Machine-learning estimates, not calculations

Calculations on Au(111) deposited on diamond-type C(111) with ML-estimated r2SCAN+rVV10 (remark: this method failed its lab check) yield a work of separation of 0.77 J/m².
Calculations on hexagonal Ru(10-11) on cubic TbHg(111) with ML-estimated r2SCAN+rVV10 yield a work of separation of 3.79 J/m².
With ML-estimated r2SCAN+rVV10, we obtain for Pm-3m LaPb3(100) on Fm-3m KI(110) (remark: this method failed a lab check: work of separation) a work of separation of 0.36 J/m².
Calculations on Fe(110) on YPO4(100) (zircon structure) with ML-estimated r2SCAN+rVV10 (remark: this method failed a lab check: a work of adhesion's change between two substrates) yield a work of separation of 1 J/m².
Calculations on cubic TiRu(100) on cubic YPd3(100) with ML-estimated r2SCAN+rVV10 yield a work of separation of 4.57 J/m².
Calculations on monoclinic Pt3Si(11-1) on hexagonal WSe2(0001) with ML-estimated r2SCAN+rVV10 (remark: this method failed a lab check: work of separation) yield a work of separation of 1.06 J/m².
Calculations on I4/mcm CoSn2(100) on R-3m CsICl2(01-12) with ML-estimated r2SCAN+rVV10 (remark: this method failed a lab check: work of separation) yield a work of separation of 0.32 J/m².
Calculations on K(110) on Ta2O5(110) (B-type pentoxide structure) with ML-estimated r2SCAN+rVV10 (remark: this method failed a lab check: a work of adhesion's change between two substrates) yield a work of separation of 1.23 J/m².
Calculations on monoclinic Y2Si2O7(110) on β-YSF(0001) with ML-estimated r2SCAN+rVV10 yield a work of separation of 1.5 J/m².
With ML-estimated r2SCAN+rVV10, we obtain for cubic ZrMo2(100) on cubic CaO(100) (remark: this method failed a lab check: work of separation) a work of separation of 1.44 J/m².
Calculations on Cmcm InVO4(010) on P21/c TaON(100) with ML-estimated r2SCAN+rVV10 yield a work of separation of 1.14 J/m².
With ML-estimated r2SCAN+rVV10, we obtain for oP10-CrB4(001) on tetragonal La2Pd2O5(110) (remark: this method failed a lab check: work of separation) a work of separation of 2.1 J/m².
With ML-estimated r2SCAN+rVV10, we obtain for cubic RuAl(100) on monoclinic HfTe3(001) a work of separation of 3.05 J/m².
Calculations on orthorhombic PtGe2(010) on tetragonal LaOF(100) with ML-estimated r2SCAN+rVV10 (remark: this method failed a lab check: work of separation) yield a work of separation of 1.18 J/m².
Calculations on tetragonal PdHg(101) on tetragonal SrCu2O2(101) with ML-estimated r2SCAN+rVV10 (remark: this method failed a lab check: work of separation) yield a work of separation of 1.02 J/m².
With ML-estimated r2SCAN+rVV10, we obtain for Pm-3m Ni3Si(111) on Pm-3m MgAg(111) a work of separation of 2.62 J/m².
Calculations on orthorhombic Zr2Se(100) on fcc Pt(111) with ML-estimated r2SCAN+rVV10 yield a work of separation of 3.5 J/m².
Calculations on Fm-3m PmPo(100) on Cmmm Nb5B6(010) with ML-estimated r2SCAN+rVV10 yield a work of separation of 2.65 J/m².
With ML-estimated r2SCAN+rVV10, we obtain for tetragonal InGaSb2(100) [zincblende (110)] on cubic SrS(100) a work of separation of 0.46 J/m².
Calculations on Cmcm ZrSi2(010) on Cmcm CrB(010) with ML-estimated r2SCAN+rVV10 yield a work of separation of 4.81 J/m².
With ML-estimated r2SCAN+rVV10, we obtain for Nb(110) deposited on LiAlO2(100) (remark: this method failed a lab check: a work of adhesion's change between two substrates) a work of separation of 1.24 J/m².
With ML-estimated r2SCAN+rVV10, we obtain for cubic Sr3SnO(110) on tetragonal Ba2HfS4(110) (remark: this method failed a lab check: work of separation) a work of separation of 0.86 J/m².
With ML-estimated r2SCAN+rVV10, we obtain for cubic NaCl(100) on tetragonal ZrO2(100) a work of separation of 0.5 J/m².
With ML-estimated r2SCAN+rVV10, we obtain for fcc Pt(111) on tetragonal LaCuOSe(100) (remark: this method failed a lab check: work of separation) a work of separation of 1.64 J/m².